compound; space group; system; functional; remark; ΔH_f of the defect at E_F = E_VBM + E_g/2 in its most favorable growth limit [eV]
hexagonal zinc oxide; P6_3mc; F interstitial; an ML model of the study of a defect (r2SCAN, against HSE06's band edges, with one trapped carrier's self-interaction removed); further charges may be stable; 2.48